1. Mg2RuZn3(0001) surface (R-3m): ML-r2SCAN specific surface energy 1.37 J/m2